Estimated by a model fitted to DFT

cubic BN, boron vacancy paired with an extra, interstitial cobalt atom; surrogate HSE06 (remark: shallow levels aren't counted); -1/-2 thermodynamic level (from VBM): 3.43 eV
Hf0.5Zr0.5O2 in hafnia's polar orthorhombic form, with Hf and Zr in alternate (001) planes, Ta on the Hf sublattice with a single Ag atom replacing Zr as its nearest neighbour; ML-predicted HSE06; binding energy (attraction positive) for Ag_Zr(-3) + Ta_Hf(-3) → Ag_Zr–Ta_Hf(-6): -0.81 eV
β-Ga2O3, Y on Ga's site next to a vacancy of O; ML-HSE06; neutral complex dissociation energy: -0.02 eV
tetragonal ZrO2, N interstitial with charge -1; estimated HSE06; hopping barrier for long-range diffusion: 1.31 eV
α-quartz SiO2, nearest-neighbor pair of a Na atom at an interstitial site and an As atom occupying an O site; estimated HSE06; energy released by the reaction As_O(-1) + Na_i(+1) → As_O–Na_i(0): 1.52 eV
Y3Al5O12, diffusing Cl interstitials [+3], garnet; surrogate r2SCAN; migration enthalpy: 1.6 eV
wurtzite GaN (space group P63mc), nearest-neighbour pair of F on the N sublattice and one C atom in place of a host Ga atom; ML-estimated HSE06 (remark: shallow levels aren't counted); ε(+1/0) above the valence band maximum: 3.17 eV
C (space group Fd-3m), tellurium migration by the vacancy mechanism, diamond-cubic, on C's site, paired with a vacancy of C, charge +1; estimated HSE06; activation energy for migration: 11.02 eV
4H-SiC (space group P63mc), S on Si's site next to Sc on Si's site; estimated HSE06; energy released by the reaction S_Si(+1) + Sc_Si(-1) → S_Si–Sc_Si(0): 0.81 eV
Y2O3 (space group Ia-3), -1 state of Cl in interstitial configuration, bixbyite; estimated HSE06; long-range migration barrier: 1.56 eV
tetragonal SrTiO3 (space group I4/mcm), Lu at a site normally held by Ti immediately neighbouring a vacancy left by a missing Sr atom; ML-estimated HSE06; charge-neutral pair binding energy: 0.48 eV
rutile SnO2, complex of In replacing a Sn atom and Mg at a Sn site; ML-predicted HSE06; binding energy (positive if they attract) (In_Sn(-1) + Mg_Sn(-2) → In_Sn–Mg_Sn(-3)): -0.79 eV
rutile GeO2, C substituting O and migrating via a O vacancy carrying total charge +2; ML-predicted HSE06; migration barrier: 2.61 eV
Sc2O3 (space group Ia-3), La(i)(+3), bixbyite; ML-predicted r2SCAN; migration barrier: 2.27 eV
Cu2O, interstitial Mo atom in charge state 0, cuprite; surrogate r2SCAN; energy barrier for diffusion (excluding formation): 0.85 eV
monoclinic HfO2 (space group P21/c), Mn_Hf substitutional defect as a nearest neighbour of interstitial Cu; ML-HSE06 (remark: shallow levels aren't counted); E_C − ε(+3/+2): 5.14 eV
zinc-blende GaSb (space group F-43m), S on Sb's site next to interstitial Li; ML-HSE06; energy released by the reaction S_Sb(-1) + Li_i(+1) → S_Sb–Li_i(0): 0.51 eV
2H-MoS2, Mg_Mo-Sn_Mo pair; ML-predicted HSE06; defect-pair binding energy for Mg_Mo(-2) + Sn_Mo(-1) → Mg_Mo–Sn_Mo(-3): -0.33 eV
cubic ZnTe, Hf_Zn-Mo_Zn complex; ML-HSE06 (remark: shallow levels aren't counted); +3/+2 level relative to the VBM: 0.05 eV
bulk 2H-WS2, W vacancy paired with a Co_i interstitial; ML-estimated HSE06 (remark: shallow levels aren't counted); location of ε(0/-1) above the valence band edge: 0.24 eV
cubic GaAs, interstitial Li atom paired with substitutional La on the Ga site at nearest-neighbour distance; ML-estimated HSE06; energy gain upon La_Ga(0) + Li_i(+1) → La_Ga–Li_i(+1): 0.16 eV
InGaZnO4 (space group P2/m), vanadium migration by the interstitial mechanism, ordered crystalline, charge +3; ML-r2SCAN meta-GGA; migration barrier: 1.15 eV
wurtzite ZnO, first-neighbour pair formed by the Mn_i defect and the K_Zn substitutional defect; estimated HSE06 (remark: shallow levels aren't counted); +3/+2 level relative to the VBM: 0.57 eV
Si2N2O (space group Cmc21), +1 state of interstitial Zn, orthorhombic; surrogate r2SCAN; rate-limiting migration barrier: 0.46 eV
zinc-blende InP (space group F-43m), C on In's site next to interstitial vanadium (V, which isn't a vacancy); ML-DFT-HSE06; association energy for C_In (q = -1) + vanadiumᵢ (q = 0) → (C_In-vanadiumᵢ) (q = -1) (positive if bound): 1.81 eV
CdTe (space group F-43m), migration of interstitial He, zinc-blende, charge 0; surrogate r2SCAN; rate-limiting migration barrier: 0.59 eV
diamond-cubic Ge, S atom occupying a Ge site paired with a K atom at an interstitial site; ML-estimated HSE06; binding energy for E_F pinned at the conduction band's bottom: 0.7 eV
hexagonal La2O3, interstitially diffusing Bi, q = +1; estimated r2SCAN; migration barrier: 0.74 eV
α-Al2O3, Li_Al with a neighbouring V_Al with charge -5; ML-estimated r2SCAN; migration barrier: 2.14 eV
bixbyite In2O3, Si_O substitutional defect directly beside one Zr atom in place of a host In atom; ML-estimated HSE06; binding energy associated with Si_O(+6) + Zr_In(+1) → Si_O–Zr_In(+7): -1.76 eV
Si, complex of interstitial vanadium and interstitial Co; ML-hybrid DFT (HSE06) (remark: shallow levels aren't counted); trap level E_t − E_v (+2/+1): 0.45 eV
LiTaO3 (space group R3c), Pd(i)^+2, rhombohedral; ML-HSE06; hopping barrier for long-range diffusion: 1.78 eV